{"formula": "monoclinic C7H4MnBrO3", "sg": "P21/c", "xc": "ML-r²SCAN+rVV10", "hole mass [m_e]": 22.5}
{"formula": "Tl(0001) on CaF2(110)", "xc": "ML-r²SCAN+rVV10 with HSE06 band edges", "electron barrier [eV]": 3.91}
{"formula": "monoclinic Ta2O5(100) deposited on cubic Mg2Ge(110)", "xc": "ML-r²SCAN+rVV10", "remark": "this method failed a lab check", "work of separation [J/m²]": 0.95}
{"formula": "cubic RuAl(100)/cubic SiGe(110) interface", "xc": "ML-r²SCAN+rVV10 with HSE06 band edges", "remark": "this method failed a lab check", "electron barrier [eV]": 0.78}
{"formula": "tetragonal Y2Se2S", "sg": "I41md", "xc": "ML-r²SCAN+rVV10", "remark": "without LO-TO splitting", "highest zone-center phonon [cm-1]": 296}
{"formula": "a-Si0.61Ti0.17Al0.13La0.09O1.129N0.507", "xc": "an ML model of a learned potential", "density [g/cm³]": 3.24}
{"formula": "tetragonal TiCu6Sb2", "sg": "P4/mmm", "xc": "ML-r²SCAN", "formation energy [eV/atom]": -0.03}
{"formula": "tetragonal Pd9Se8", "sg": "I41/amd", "xc": "ML-r²SCAN", "shear modulus [GPa]": 19.1}
{"formula": "Fm-3m K2S(111) on I41/amd TiO2(101)", "xc": "ML-r²SCAN+rVV10", "remark": "this method failed a lab check", "work of separation [J/m²]": 0.42}
{"formula": "monoclinic SrBaPtO6", "sg": "C2", "xc": "ML-r²SCAN+U", "bulk modulus [GPa]": 74}
{"formula": "monoclinic ordered Mg0.5Zn0.5Se2", "sg": "P21/c", "case": "nitrogen dopant on a selenium site, in the growth regime where the defect forms most readily", "xc": "ML-r²SCAN+rVV10 with HSE06 band edges", "remark": "further charges may be stable", "formation energy with Fermi level in mid gap [eV]": 3.12}
{"formula": "rhombohedral Al3BN", "sg": "R-3m", "xc": "ML-r²SCAN", "bulk modulus [GPa]": 144}